ML-r²SCAN+rVV10 gives a monoclinic NaSm$_3$Te$_2$(1 3 1) slab in C2/m a work function of 2.98 eV. ML-r2SCAN predicts that a dilute Si solute in Pt in Fm-3m has a heat of solution from its element of -1.40 eV.